Output of a DFT surrogate for possibly hypothetical materials (not simulated directly)

ML-r2SCAN+rVV10 predicts that α-Ge₃N₄(101̄0) covered by orthorhombic Rb₂S₃(110) (remark: this method failed a lab check) has a work of separation per unit area of 0.95 J/m².
ML-r2SCAN+rVV10 gives Pnma YF3(101) on Imm2 Cu2GeTe3(010) (remark: this method failed a lab check) a work of separation per unit area of 0.33 J/m².
ML-r2SCAN+rVV10 predicts that rhombohedral B₆P(0001) covered by cubic ZnGa₂O₄(100) (remark: this method failed a lab check) has a work of separation per unit area of 3.98 J/m².
ML-r2SCAN+rVV10 gives I41/amd In2S3(001) on R-3m Ba3P2O8(0001) (remark: this method failed a lab check) a work of separation per unit area of 0.41 J/m².